Estimates for ideal, clean interfaces

copper germanium selenide (010) [Cc]/lanthanum gallate (100) [Pnma] was studied in ML-estimated r2SCAN+rVV10, where its ideal work of separation (W_sep) equals 1.2 J/m². Pbcn W2C(111) on P-3m1 Ag2F(01-11) was studied in ML-estimated r2SCAN+rVV10, where its ideal work of separation (W_sep) equals 2.7 J/m². Within ML-estimated r2SCAN+rVV10, R-3m NaYS2(0001) on Pnma SrIn2O4(100) is found to have an ideal work of separation (W_sep) of 1.3 J/m². Within ML-estimated r2SCAN+rVV10, PrPt2(100) [Fd-3m]/CZTSe(001) [I-4] (remark: this method failed a lab check: work of separation) is found to have an ideal work of separation (W_sep) of 2.6 J/m². Within ML-estimated r2SCAN+rVV10, the yttrium(0001)/Sr-terminated strontium zirconate (010) interface (remark: this method failed a lab check: a work of adhesion's change between two substrates) is found to have a separation work of 1.5 J/m². silica(110) [I-42d]/LiTa3O8(110) [C2/c] was studied in ML-estimated r2SCAN+rVV10, where its ideal work of separation (W_sep) equals 1.4 J/m². Within ML-estimated r2SCAN+rVV10, titanium disilicide (111) [Fddd]/potassium phosphide (0001) [P63/mmc] (remark: this method failed a lab check: work of separation) is found to have an ideal work of separation (W_sep) of 0.8 J/m². platinum digermanide (110) [Pnnm]/thallium indium ditelluride (100) [I4/mcm] was studied in ML-estimated r2SCAN+rVV10 (remark: this method failed a lab check: work of separation), where its ideal work of separation (W_sep) equals 0.6 J/m². Fm-3m Cu(100) on C2/m As2Te3(201) was studied in ML-estimated r2SCAN+rVV10 (remark: this method failed a lab check: work of separation), where its ideal work of separation (W_sep) equals 1.4 J/m². Pt3Te4(0001) [R-3m]/barium titanate (100) [P4mm] was studied in ML-estimated r2SCAN+rVV10 (remark: this method failed a lab check: work of separation), where its ideal work of separation (W_sep) equals 0.5 J/m². P63/m Nb3Se4(10-10) on P63/mmc TiSe(10-10) was studied in ML-estimated r2SCAN+rVV10, where its ideal work of separation (W_sep) equals 1.1 J/m². yttrium phosphide (100) [Fm-3m]/CuAu(101) [P4/mmm] was studied in ML-estimated r2SCAN+rVV10, where its ideal work of separation (W_sep) equals 1.6 J/m². Within ML-estimated r2SCAN+rVV10, yttrium orthoferrite (001) [Pnma]/Si3Ge(112) [P-4m2] [diamond structure (110)] is found to have an ideal work of separation (W_sep) of 2.4 J/m². magnesium germanium arsenide (110) [I-42d]/lithium sulfide (110) [Fm-3m] was studied in ML-estimated r2SCAN+rVV10, where its ideal work of separation (W_sep) equals 1 J/m². YbIn(110) [Pm-3m]/HoRh(110) [Pm-3m] was studied in ML-estimated r2SCAN+rVV10, where its ideal work of separation (W_sep) equals 2.2 J/m². SrPd2(111) [Fd-3m]/BaMoO3(100) [Pm-3m] was studied in ML-estimated r2SCAN+rVV10, where its ideal work of separation (W_sep) equals 1.7 J/m².